# Values estimated by a neural network for real and hypothetical materials

Formula & Space group & System & Functional & Remark & Result \\
\hline
K$_{9}$Ag$_{3}$As$_{12}$P$_{4}$ & P1, No. 1 & - & ML-DFT-r2SCAN & - & electronic part of the relative permittivity (ε$_{el}$) 5.94 \\
Ti$_{3}$O$_{3}$N$_{2}$ & Cmcm, No. 63 & F replacing O & ML-r²SCAN with HSE06 band edges & further charges may be stable & (0/+1) charge transition level above the VBM 2.83 eV \\
CdSiSe$_{2}$S & C222$_{1}$, No. 20 & - & ML-DFT-r2SCAN & - & conduction-band effective mass 0.272 m_0 \\
SrTiO3/Ba0.5Sr0.5TiO3 on NdGaO3(001) & - & - & an ML model of a dielectric-dependent hybrid with spin–orbit coupling & this method failed a lab check & conduction band offset ΔE$_{c}$ (positive if lower in SrTiO$_{3}$) -0.14 eV \\
Tm$_{4}$ZrN$_{5}$ & P$\bar{3}$1m, No. 162 & - & ML-DFT-PBEsol & - & resistivity ρ at 300 K 18.8 uOhm cm \\
Rb$_{4}$NaGeO$_{3}$(NH)(NH$_{2}$) & C2/c, No. 15 & - & ML-DFT-r2SCAN & - & ΔE$_{f}$ -1.05 eV per atom \\
Ti$_{2}$AmO$_{6}$ & Immm, No. 71 & - & ML-r²SCAN+U & - & hole effective mass 2.74 m_0 \\
F$\bar{4}$3m GaP(111)B/Pnnm RuP$_{2}$(010) heterojunction, lattice match 2 & - & - & ML-r²SCAN+rVV10 with HSE06 band edges & - & valence band offset ΔE$_{v}$ (positive if lower in RuP$_{2}$) 0.22 eV \\
LaMgGe & Pnma & (111) surface & ML-DFT-r2SCAN & - & work function Φ 2.84 eV \\
CsNa$_{2}$P & Pmmn, No. 59 & - & ML-r²SCAN+rVV10 & - & conduction-band effective mass 0.186 m_0 \\
C$_{24}$H$_{20}$N$_{2}$O$_{12}$ & P$\bar{1}$, No. 2 & - & ML-DFT-HSE06 & - & estimated band-gap energy 3.31 eV \\
La$_{3}$Ni$_{2}$Zn & P2$_{1}$/c, No. 14 & - & ML-DFT-r2SCAN & - & rigidity modulus 12.9 GPa \\